Machine-learning estimates, not calculations

At the surrogate HSE06 level, S on O's site next to interstitial Ni in monoclinic HfO2 [P21/c] (remark: shallow levels aren't counted) shows a ε(+4/+2) measured down from the conduction band edge of 4.16 eV.
According to ML-estimated HSE06, In on Ga's site next to Zn on Ga's site in β-Ga2O3 (remark: shallow levels aren't counted) has a charge transition level (+1/0) below the conduction band minimum of 3.53 eV.
According to ML-HSE06, substitutional B on the Si site as a nearest neighbour of a single S atom replacing Si in silicon (remark: shallow levels aren't counted) has an energy of the +1/0 transition below the conduction band bottom of 0.3 eV.
At the ML-HSE06 level, F at an interstitial site directly beside one Co atom in place of a host C atom in diamond (remark: shallow levels aren't counted) shows a ε(0/-1) measured down from the conduction band edge of 2.5 eV.